Crystal; Symmetry; Method; Result
monoclinic Mg2V2O7 (magnesium pyrovanadate); C2/c, monoclinic; ML-r²SCAN; orientation-averaged linear expansion coefficient α(300 K) 2.8 ppm/°C
hexagonal Gd2Ti2O5S2 (gadolinium titanium oxysulfide); P63cm, hexagonal; ML-r²SCAN; orientation-averaged linear expansion coefficient α(300 K) 7.8 ppm/°C
rhombohedral Ta6Mg7; R-3m, rhombohedral; ML-r²SCAN; orientation-averaged linear expansion coefficient α(300 K) 10.0 ppm/°C
orthorhombic BiBO3 (bismuth orthoborate); Pnma, orthorhombic; ML-r2SCAN+rVV10, quasi-harmonic to first order; r2SCAN-calculated average linear thermal expansivity at T = 300 K 10.5 ppm/°C